Output of a DFT surrogate for known or invented materials:

* amorphous Ge$_5$Te$_9$Se$_{17}$S$_{69}$ (at.%): ML-r2SCAN+rVV10 (remark: a learned potential made the glass) Young's modulus 11.2 GPa
* (0 0 1) Li$_2$(ScF$_4$)F surface [I4$_1$/amd]: ML-DFT (r2SCAN) ionization energy 8.56 eV
* monoclinic Bi$_2$Se$_3$O$_{10}$ (110) on top of hexagonal WS$_2$ (0001): ML-r2SCAN+rVV10 with HSE06 band edges valence offset (film less substrate) -2.52 eV
* Mg4ZrTi3N8 [Cm]: ML-DFT (r2SCAN) estimated band gap 1.02 eV
* Ra$_2$Ir [P$\bar{3}$m1]: ML-r2SCAN+rVV10 formation energy -0.03 eV per atom
* (10$\bar{1}$7) Li$_4$Pm$_2$GaAl surface [R$\bar{3}$m]: ML-DFT (r2SCAN) work function 2.97 eV
* cubic Cu$_3$Au (111) on top of tetragonal HfO$_2$ (100): ML-r2SCAN+rVV10 (remark: this method failed a lab check) work of separation 1.12 J/m²
* Ac$_5$La$_5$Ge$_6$AsP [P2$_1$]: ML-DFT (r2SCAN) shear modulus 32.5 GPa
* SrAlAsO5 [P31]: ML-DFT (r2SCAN) electronic permittivity by r2SCAN 2.88
* (2$\bar{1}$$\bar{1}$3) Sr$_{12}$RuIr$_6$ surface [R$\bar{3}$]: ML-DFT (r2SCAN) work function 2.55 eV
* amorphous As26Al17S57: an ML model of a learned potential density 2.82 g/cm³
* Sr$_2$InMn$_2$FeO$_9$ [Pbcm]: ML-r2SCAN+U shear modulus 97 GPa
* Rb$_2$EuNiSb$_2$ [C2/m]: ML-r2SCAN+rVV10 plasma frequency 1.22 eV
* tetragonal Bi$_2$O$_2$Se (103) on top of cubic K$_2$O (111): ML-r2SCAN+rVV10 (remark: this method failed a lab check) work of separation 0.70 J/m²
* P-31c Ti3O(0001) on R-3m Bi2Te3(0001): ML-r2SCAN+rVV10 with HSE06 band edges (remark: this method failed a lab check) electron barrier -0.74 eV
* amorphous Y96Al4 oxide: ML-DFT (r2SCAN) (remark: a learned potential made the glass) static dielectric constant 17.9